Output of a DFT surrogate for known or invented materials (not simulated directly):

| Formula | Symmetry | Functional | Bulk modulus [GPa] |
|---|---|---|---|
| LaCoIrRu<sub>5</sub> | Imm2 | ML-r2SCAN | 211 |
| PbGe4O10 | Pnnm | ML-r2SCAN+rVV10 | 227 |
| BiPtO<sub>4</sub> | C2/c | ML-r2SCAN+rVV10 | 117 |
| La<sub>6</sub>Zr<sub>2</sub>Nb<sub>2</sub>N<sub>11</sub> | I4<sub>1</sub>/acd | ML-r2SCAN | 155 |